| formula | symmetry | method | average imaginary part of the interband relative permittivity (800–2500 nm) |
|---|---|---|---|
| LaPd<sub>9</sub>Ga<sub>2</sub> | P4/mmm | ML-r2SCAN | 37.3 |
| Pd<sub>2</sub>Ga<sub>3</sub>Ag | P4/mmm | ML-r2SCAN | 33.4 |
| Y<sub>3</sub>CoPd<sub>3</sub>Si<sub>2</sub> | P-62m | ML-r2SCAN | 30.7 |
| Sr<sub>15</sub>Mg<sub>4</sub>Si<sub>6</sub>Ge<sub>20</sub> | C2/m | ML-r2SCAN | 13.1 |